ML estimates for real and hypothetical materials.

1. Mg0.75Zn0.25S/AlSb0.8125As0.1875 (substrate: Zn0.9375Cd0.0625S(001)): ML-HSE06 + SOC (remark: this method failed a lab check) valence-band edge of the first layer above that of the second layer -2.49 eV